Calculated results with some random noise added

{"compound": "m-HfO2", "system": "Nb replacing a Hf atom paired with an O_i interstitial", "method": "approximate HSE06", "remark": "the host may rearrange around Nb_Hf–O_i(-3)", "ε(-2/-3) measured down from the conduction band edge [eV]": 0.84}